Estimated by a model fitted to DFT

We ran surrogate HSE on a K$_{\mathrm{Hf}}$-v$_{\mathrm{Hf}}$ pair in HfZrO$_{4}$ (Pc) (ordered alloy) (remark: shallow levels aren't counted) and found that its E$_{CBM}$ - E(-/2-) is 3.83 eV.
When a Sc$_{\mathrm{Ti}}$-Si$_{\mathrm{O}}$ pair in anatase (TiO$_{2}$) is calculated with surrogate HSE (remark: shallow levels aren't counted), the E$_{CBM}$ - E(-/2-) is 0.33 eV.
We ran ML-HSE on In on C's site next to a vacancy of Si in 4H-SiC (P63mc) (remark: shallow levels aren't counted) and found that its E$_{CBM}$ - E(+/0) is 1.93 eV.
We ran surrogate HSE on a Ba$_{\mathrm{Zr}}$-Cu$_{\mathrm{i}}$ pair in monoclinic ZrO$_{2}$ (remark: shallow levels aren't counted) and found that its E$_{CBM}$ - E(-/3-) is 0.34 eV.
We ran ML-HSE on Ag on Si's site next to interstitial O in diamond cubic Si (Fd-3m) (remark: shallow levels aren't counted) and found that its E$_{CBM}$ - E(+/0) is 0.84 eV.
When a N$_{\mathrm{C}}$-N$_{\mathrm{i}}$ pair in diamond (C) is calculated with ML-predicted HSE (remark: shallow levels aren't counted), the E$_{CBM}$ - E(0/-) is 0.4 eV.
We ran ML-HSE on a Ga$_{\mathrm{Ge}}$-Pt$_{\mathrm{Ge}}$ pair in alpha-Ge (remark: shallow levels aren't counted) and found that its E$_{CBM}$ - E(0/-) is 0.42 eV.
When a Ti$_{\mathrm{La}}$-Co$_{\mathrm{i}}$ pair in hexagonal La$_{2}$O$_{3}$ (P$\bar{3}$m1) is calculated with ML-predicted HSE (remark: shallow levels aren't counted), the E$_{CBM}$ - E(0/-) is 0.83 eV.